Values estimated by a neural network for materials that may not exist (not first-principles results):

With ML-DFT (r2SCAN), we obtain for CsLiMoS4 in I-4 a cohesive energy of 3.88 eV per atom.

With ML-DFT (r2SCAN), we obtain for Ti5CuN3 in P-1 a cohesive energy of 6.02 eV per atom.

Calculations on LiSbTe5Se2 in I4/mmm with ML-r2SCAN+rVV10 yield a cohesive energy of 2.68 eV per atom.

With ML-DFT (r2SCAN), we obtain for Ag7LiF12 in R-3 a cohesive energy of 2.99 eV per atom.

With ML-DFT (r2SCAN), we obtain for Cs2Na2Cu3F10 in Cmm2 a cohesive energy of 3.78 eV per atom.

With ML-r2SCAN+rVV10, we obtain for SrB3N3F2 in P-3 a cohesive energy of 6.36 eV per atom.

With ML-DFT (r2SCAN), we obtain for Ag24TeS7F8 in R3 a cohesive energy of 3.00 eV per atom.

With ML-r2SCAN+rVV10, we obtain for Sr3Y3Al3Te4Se8 in P21/c a cohesive energy of 4.62 eV per atom.

With ML-r2SCAN+rVV10, we obtain for SrGaAsO in P1 a cohesive energy of 4.48 eV per atom.

With ML-r2SCAN+rVV10, we obtain for BaNb2O6 in P-31m a cohesive energy of 6.77 eV per atom.

Calculations on Nb2MoMn in Pmma with ML-DFT (r2SCAN) yield a cohesive energy of 5.48 eV per atom.

Calculations on Ba24Zr5MoSe36 in P-3 with ML-DFT (r2SCAN) yield a cohesive energy of 4.68 eV per atom.